# Predictions of a model fitted to DFT for real and hypothetical materials

Calculations on LaSm2ScSb4 (Pmmm) with ML-r2SCAN+rVV10 yield an interband ε2 (5 eV) of 8.8.

With ML-r2SCAN meta-GGA, we obtain for Y3InB (Cmcm) an interband ε2 (5 eV) of 6.09.

Calculations on Rh2CuZn3 (Cmmm) with ML-r2SCAN meta-GGA yield an interband ε2 (5 eV) of 6.58.

With ML-r2SCAN meta-GGA, we obtain for Rh5GeSi2 (Pbam) an interband ε2 (5 eV) of 8.5.

Calculations on Zr3HfTi2N6 (C2/m) with ML-r2SCAN meta-GGA yield an interband ε2 (5 eV) of 4.90.

With ML-r2SCAN meta-GGA, we obtain for Sr2AgIn3Cu4 (P-4m2) an interband ε2 (5 eV) of 4.43.

With ML-r2SCAN meta-GGA, we obtain for Mg6ScTa15 (Cm) an interband ε2 (5 eV) of 10.3.

With ML-r2SCAN meta-GGA, we obtain for EuCo4Sb12 (Im-3) an interband ε2 (5 eV) of 8.06.